Estimated by a model fitted to DFT

Task: estimate the ML-estimated r2SCAN+rVV10 result for the tetragonal YB4(001)/tetragonal HfO2(001) interface (remark: this method failed a lab check: work of separation).
Answer: separation work 2.08 J/m²

Q: What does ML-estimated r2SCAN+rVV10 give for Pm-3m CsBr(100) on I41/amd Mg2NF(001)?
A: The separation work is 0.32 J/m².

Q: What does ML-estimated r2SCAN+rVV10 give for NiAl(110)/ZrO2(101) (tetragonal zirconia type) (remark: this method failed a lab check: a work of adhesion's change between two substrates)?
A: The ideal work of separation (W_sep) is 0.98 J/m².

Task: estimate the ML-estimated r2SCAN+rVV10 result for the orthorhombic AlInN2(010) [wurtzite (10-10)]/M'-GdTaO4(001) interface.
Answer: separation work 1.45 J/m²

Task: estimate the ML-estimated r2SCAN+rVV10 result for the α2-Ti3Al(10-10)/cubic CaS(100) interface (remark: this method failed a lab check: work of separation).
Answer: separation work 1.21 J/m²

Task: estimate the ML-estimated r2SCAN+rVV10 result for the rhombohedral Bi2Se3(0001)/monoclinic HgCdO2(100) interface.
Answer: separation work 0.41 J/m²

Q: What does ML-estimated r2SCAN+rVV10 give for the hexagonal Zr5Si3(0001)/tetragonal Ba2ZnN2(101) interface (remark: this method failed a lab check: work of separation)?
A: The separation work is 2.17 J/m².

Q: What does ML-estimated r2SCAN+rVV10 give for the hexagonal CaAgP(10-10)/tetragonal TlInSe2(100) interface?
A: The separation work is 0.97 J/m².